Machine-learning estimates, not calculations

Formula; Space group; System; Functional; Result
germanium; -; nearest-neighbor pair of B in place of one Ge atom and Au on the Ge site; ML-HSE06; pair binding energy for a Fermi level at mid-gap -0.27 eV
monoclinic ZrO2; -; C_O-Be_i complex; estimated HSE06; binding energy when E_F lies at the conduction band's bottom 0.41 eV
bulk 2H-WSe2; -; Be at a site normally held by W as a nearest neighbour of In at a site normally held by W; surrogate HSE06; binding energy (positive if they attract) (Be_W(-1) + In_W(-1) → Be_W–In_W(-2)) 0.43 eV
α-quartz SiO2; -; V_O-Na_i pair; surrogate HSE06; binding energy (positive if they attract) (Fermi level at the conduction band's bottom) 0.93 eV
zircon-type ZrSiO4; -; V_O defect immediately neighbouring Mg on the Zr sublattice; ML-predicted HSE06; binding energy (positive if they attract) (Mg_Zr(-2) + v_O(0) → Mg_Zr–v_O(-2)) 0.19 eV
HfZrO4; Pc; complex of a Re atom occupying a Hf site and Sb substituting for Zr, an ordered alloy; ML-predicted HSE06; complex binding energy, Re_Hf(-1) + Sb_Zr(-1) → Re_Hf–Sb_Zr(-2) 0.11 eV
diamond cubic Si; Fd-3m; nearest-neighbour pair of a single Cu interstitial and the H interstitial; surrogate HSE06; binding energy in the neutral charge state 1.68 eV
monoclinic HfO2; -; Te_O substitution next to interstitial Li; surrogate HSE06; binding energy of the neutral pair 0.46 eV
wurtzite AlN; -; Y at a site normally held by Al in the first coordination shell of one Ni atom in an interstitial position; ML-estimated HSE06; equilibrium binding energy at mid-gap 0.28 eV
antiferrodistortive SrTiO3; -; Cd_Ti-H_i complex; surrogate HSE06; binding energy (positive if they attract) (between neutral defects) 2.72 eV
zinc-blende AlAs; -; Te at a site normally held by As and an interstitial Li atom side by side; ML-HSE06; neutral-state association energy -0.07 eV
Si2N2O; Cmc21; nearest-neighbor pair of zirconium on the silicon site and substitutional antimony on the silicon sublattice; surrogate HSE06; energy lowering upon pairing, Sb_Si(-1) + Zr_Si(-2) → Sb_Si–Zr_Si(-3) -0.04 eV
In0.5Ga0.5As, with In and Ga in alternate (001) planes (the real alloy is mostly random); -; nearest-neighbor pair of substitutional silicon on the arsenic sublattice and substitutional fluorine on the arsenic sublattice; ML-HSE06; binding energy (positive if they attract) (F_As(+2) + Si_As(-1) → F_As–Si_As(+1)) 0.63 eV
rock-salt MgO; -; Be_Mg-Na_Mg complex; ML-predicted HSE06; neutral-state association energy 0.96 eV
cubic ZnSe; -; Y_Zn-H_i pair; estimated HSE06; binding energy at E_F = the valence band's top -0.22 eV
wurtzite GaN; -; Na_Ga-V_Ga complex; ML-estimated HSE06; binding energy (positive if they attract) (between neutral defects) 2.47 eV